Q: What does ML-HSE06 give for Cu2ZnGaSe3Br (space group Pmn21)?
A: The estimated energy band gap is 1.46 eV.

Task: estimate the ML-r²SCAN+rVV10 with HSE06 band edges result for Br on S's site in Ag3VSe3S (space group R3m) (remark: further charges may be stable).
Answer: trap level E_t − E_v (+1/0) 0.33 eV

Q: What does ML-HSE06 + SOC give for the interface of InPSb (31.25% Sb) with AlAsSb (81.25% Sb), coherently strained to (001)-oriented GaP0.3125Sb0.6875 (remark: this method failed a lab check)?
A: The valence band offset E_v(InP0.6875Sb0.3125) − E_v(AlAs0.1875Sb0.8125) is 0.01 eV.

Q: What does ML-r²SCAN+rVV10 give for tetragonal CuAl2SbO6 (space group I41/amd, tetragonal)?
A: The hole effective mass m_h* is 7.2 mₑ.

Q: What does ML-r²SCAN give for rhombohedral Hf7Fe12Hg2H3 (space group R3m, rhombohedral)?
A: The heat of formation is -0.15 eV/atom.

Task: estimate the ML-r²SCAN result for a CdGa/SiO2 gate stack (remark: a learned potential made the glass).
Answer: unrelaxed interfacial separation energy per unit area 0.13 J/m^2

Q: What does ML-HSE06 give for a missing Te atom (VTe) in monoclinic P2Te3 (space group P21/c, monoclinic) (remark: further charges may be stable)?
A: The trap level E_t − E_v (0/−1) is 1.03 eV.

Q: What does ML-r²SCAN give for orthorhombic CaAu2O4 (space group Pbcn, orthorhombic)?
A: The isotopically pure average lattice thermal conductivity at 300 K (r2SCAN, BTE) is 8.1 W/mK.

Q: What does ML-r²SCAN with HSE06 band edges give for interstitial N (N_i) in tetragonal Ca4AlGa2FeAu2N6 (space group I-42m, tetragonal) (in the growth environment that most promotes this defect) (remark: further charges may be stable)?
A: The formation energy (E_F = E_g/2) is 2.52 eV.

Q: What does ML-r²SCAN+rVV10 give for Rh(001) on C(110) (diamond structure) (remark: this method failed a lab check)?
A: The ideal work of separation is 5.36 J/m^2.

Q: What does ML-r²SCAN give for the monoclinic Y4CP(001) surface (space group C2/c, monoclinic)?
A: The adsorption energy E_ads of O at the r2SCAN level is -3.86 eV.

Task: estimate the ML-r²SCAN result for rhombohedral ordered Mg0.75Cd0.25Te (space group R3m, rhombohedral).
Answer: clamped-ion permittivity ε_∞ computed with the r2SCAN functional 5.50

Q: What does ML-r²SCAN+rVV10 give for P63/mmc MoSe2(0001) on C2/c ZnSiO3(110) (remark: this method failed a lab check)?
A: The ideal work of separation is 0.32 J/m^2.

Q: What does ML-HSEsol give for cubic Ga8GeAs6Te (space group F-43m, cubic)?
A: The ε_∞ is 11.6.

Task: estimate the ML-r²SCAN+rVV10 result for the monolayer MoSi2N4/Re (10-10) interface.
Answer: unrelaxed separation energy per unit area 0.53 J/m^2

Q: What does ML-r²SCAN give for Fr3Ta5Ag2N10 (space group C2/c)?
A: The heat of formation is -0.84 eV/atom.

Task: estimate the ML-r²SCAN with HSE06 band edges result for a Zr3Ir/GaN (0001) stack (remark: this method failed a lab check).
Answer: n-SBH 0.73 eV

Task: estimate the ML-HSE06 result for hexagonal Eu3WO6(BO3) (space group P63, hexagonal).
Answer: ε_∞ 4.02

Q: What does ML-r²SCAN+rVV10 give for the monoclinic TeSeO(100) surface (space group P21/m, monoclinic) (from the bulk band edges)?
A: The ionization potential is 5.82 eV.

Task: estimate the ML-r²SCAN+rVV10 result for amorphous Si35Na32P17K16 oxide (remark: a learned potential made the glass).
Answer: mass density ρ_m 2.40 g cm⁻³

Q: What does ML-r²SCAN give for monoclinic As2Si4O11 (space group C2, monoclinic)?
A: The ε_∞ is 2.71.

Task: estimate the ML-r²SCAN result for orthorhombic Nb7Si8AsO32 (space group Fmm2, orthorhombic).
Answer: estimated energy band gap 0.54 eV

Task: estimate the ML-r²SCAN+rVV10 result for a film of PbS (100) on CdGeAs2 (100) (remark: this method failed a lab check).
Answer: ideal work of separation 0.55 J/m^2

Q: What does ML-r²SCAN+U+rVV10 and HSE06 give for monoclinic ordered Ba1.75Sr0.25MnO3 (space group Pm, monoclinic)?
A: The ε_∞ is 3.98.